## La₈Hf₆C₃N₁₀ (space group P3̄m1, no. 164)
ML-DFT (r2SCAN) results
formation energy: -1.46 eV per atom

## UTiGe₂Te₄ (space group P2₁/m, no. 11), (001) surface
ML-DFT (r2SCAN) results
r2SCAN-calculated sulfur adsorption energy ΔE_S: -0.17 eV

## ScRhSi₃ (space group I4mm, no. 107)
ML-PBEsol + spin-orbit coupling results
bulk resistivity at room temperature: 32.2 μΩ·cm

## (Nb₂O₅)₀.₂₅₈(TiO₂)₀.₄₂₈(GeO₂)₀.₃₁₄ glass
ML-r2SCAN+rVV10 results
remark: a learned potential made the glass
mass density (ρ): 4.09 g/cm3

## (SiO₂)₀.₅₇₁(La₂O₃)₀.₂₄₃(Al₂O₃)₀.₁₈₆ glass
ML-hybrid DFT (HSE06) results
remark: a learned potential made the glass
predicted electronic band gap taking tail states into account: 5.65 eV

## La(111) deposited on Al-terminated V₂AlC(0001)
ML-r2SCAN+rVV10 results
remark: this method failed a lab check
ideal work of separation (W_sep): 2.42 J/m^2

## LBGO (LaGeBO₅) (space group P3₁, no. 144), Al substituting for Ge
ML-hybrid DFT (HSE06) results
remark: further charges may be stable
ε(0/-) − Ev: 0.87 eV

## TiCr2 on Cd2SeTe(110)
ML-r2SCAN with HSE06 band edges results
remark: this method failed a lab check
n-type barrier height: -0.30 eV

## Cmcm BaCu4S3(011) on Pnnm RuAs2(010)
ML-r2SCAN+rVV10 with HSE06 band edges results
ΔEv (film relative to the substrate): 0.43 eV

## Pt(111) deposited on W₂B(101)
ML-r2SCAN+rVV10 results
remark: this method failed a lab check
ideal work of separation (W_sep): 5.24 J/m^2

## In2O(PO4) (space group P-1)
ML-DFT (r2SCAN) results
r2SCAN high-frequency relative permittivity: 3.88

## Cu₄Te₃S (space group Pmm2, no. 25)
ML-r2SCAN+rVV10 results
intraband plasma frequency: 3.93 eV

## Zn₄B₆Te₁₃ (space group I4̄3m, no. 217), neutral Zn-site vacancy, Zn-rich limit
ML-DFT (r2SCAN) results
ΔEf: 1.70 eV

## BaSr₂Ru₂ (space group P4/mbm, no. 127)
ML-DFT (r2SCAN) results
intraband plasma frequency: 2.27 eV

## CdCN₂(112̄0)/4H SiC(0001)A junction
ML-r2SCAN+rVV10 with HSE06 band edges results
ΔEv (film relative to the substrate): -0.45 eV

## Mo₂As (space group Pnnm, no. 58), (010) surface
ML-DFT (r2SCAN) results
work function φ: 4.50 eV

## ZrC(100) on top of AlO₂H(100), fit 2
ML-r2SCAN+rVV10 with HSE06 band edges results
remark: this method failed a lab check
n-type barrier height: 3.35 eV

## CsAgZn₁₂Al₂ (space group P6̄2m, no. 189)
ML-r2SCAN+rVV10 results
formation energy: 0.01 eV per atom

## scandium(III) nitride (ScN) (space group P6₃mc, no. 186), N self-interstitial
ML-r2SCAN with HSE06 band edges results
remark: further charges may be stable
ε(0/-) − Ev: 1.59 eV

## ZrSc₁₄In₃Pd₁₀ (space group Amm2, no. 38)
ML-DFT (r2SCAN) results
bulk modulus K: 100 GPa

## K₂HfTe₅Br₆Cl₆ (space group Pc, no. 7), (010) surface
ML-r2SCAN+rVV10 results
ionization potential: 6.38 eV

## Ca₂YSc₃Be₂O₁₀ (space group Pnma, no. 62)
ML-DFT (r2SCAN) results
electron effective mass m*: 1.47 m_e

## YAgTh2Te6 (space group C2/m)
ML-DFT (r2SCAN) results
mean κ_lat at room temperature with no phonon–isotope scattering (r2SCAN phonon BTE): 0.94 W m-1 K-1

## Ga₂SiO₅ (space group Pnma, no. 62), O self-interstitial
ML-hybrid DFT (HSE06) results
remark: further charges may be stable
ε(+/0) − Ev: 1.85 eV